Estimated by a model fitted to DFT

Compound  Symmetry  System  Functional  Result
ZnSe  F-43m  Ga(Se) diffusing via V(Se) with charge -1, zinc-blende  ML-r2SCAN  energy barrier for diffusion (excluding formation) 2.15 eV
Y3Al5O12  -  mobile interstitial Cl in charge state +3, garnet  ML-estimated r2SCAN  rate-limiting migration barrier 1.22 eV